Be<sub>3</sub>In<sub>2</sub>Li<sub>9</sub>P<sub>7</sub> (Pnnm, No. 58); ML-HSE; estimated band gap 1.71 eV
amorphous Nb52N33Ti15 oxide; ML-r2SCAN+rVV10 (remark: a learned potential made the glass); Young's modulus 66 GPa